Machine-learning estimates, not calculations

formula & space group & system & theory & remark & result \\
\hline
monoclinic HfO₂ & P2₁/c & Mo(Hf)–V(O) center & ML-estimated HSE06 & shallow levels aren't counted & (2-/3-) defect level above the top of the valence band 5.27 eV \\
m-ZrO₂ & - & V(O)–V(Zr) center & ML-predicted HSE06 & shallow levels aren't counted & (1+/0) defect level above the top of the valence band 1.59 eV \\